None of the values below was calculated or measured; each is a machine-learned estimate of what the named method would yield. Some random noise has been added.

In this work, the defect-pair binding energy for one As atom in place of a host Se atom directly beside a single Mg atom replacing W in monolayer WSe2 (remark: all defects neutral) at the ML-predicted HSE06 level is 0.7 eV.
In the case of substitutional Ag on the Ga site and Ba occupying one Ga site in adjacent positions in the InGaAs2 (P-4m2) lattice, the binding energy (neutral pair relative to its separate neutral parts, positive if bound) from ML-predicted HSE06 is 0.35 eV.
The ML-predicted HSE06 pair binding energy (neutral charge states, negative if unbound) for As occupying one Si site with an empty C lattice site as its nearest neighbour in 4H-SiC is 2.39 eV.
Method: ML-predicted HSE06; property: pairing energy (isolated neutral defects minus neutral pair, positive if bound); structure: a complex of the Pt interstitial and the N monovacancy at nearest-neighbour separation in wurtzite GaN; value: about 5.6 eV.
For Nb at a site normally held by Sn in the first coordination shell of Zn on the Sn sublattice in SnO (P4/nmm), the pair binding strength (energy by which the neutral pair lies below its separate neutral constituents) expected from ML-predicted HSE06 is about 0.59 eV.
The ML-predicted HSE06 number for the neutral complex binding energy of one vanadium atom in an interstitial position directly beside La occupying one Ga site in GaN is 1.3 eV.
We report the ML-predicted HSE06 binding energy (neutral pair relative to its separate neutral parts, positive if bound) for Pt at an interstitial site adjacent to an interstitial C atom in zinc-blende ZnS as 3.4 eV.
With ML-predicted HSE06, the neutral complex binding energy for litharge-type SnO with Bi substituting for O sitting right next to an interstitial Au atom is 0.4 eV.
For reference, the ML-predicted HSE06 binding energy (drop in energy from two distant neutral defects to one neutral pair) for interstitial Cu adjacent to La on the Sr sublattice in tetragonal SrTiO3 is 0.4 eV.
Evaluating the binding energy (energy released when two neutral defects form a neutral pair) for interstitial W paired with a single Ni interstitial at nearest-neighbour distance in zinc-blende InP with ML-predicted HSE06 gives about 1.0 eV.
Q: What is the ML-predicted HSE06 neutral-state binding energy for vanadium substituting for Zn with Au on the Zn sublattice as its nearest neighbour in InGaZnO4? A: about 2.48 eV.
